ML-r²SCAN+rVV10 gives the CoAl(110)–SnO2(110) interface (remark: this method failed a lab check) a work of separation of 1.99 J/m².
ML-r²SCAN+rVV10 gives the Cr(110)–Ta2B(101) interface (remark: this method failed a lab check) a work of separation of 4.35 J/m².
ML-r²SCAN+rVV10 predicts that the Ir(001)–Ta2C(0001) interface (remark: this method failed a lab check) has a work of separation of 6.59 J/m².
ML-r²SCAN+rVV10 gives W(110) on HfSi2(101) (C49 structure) (remark: this method failed a lab check) a work of separation of 4.21 J/m².